1L BiOI/Ti2CCl2 interface by ML-r²SCAN+rVV10 with HSE06 band edges (remark: this method failed a lab check) -> ΦBn -0.04 eV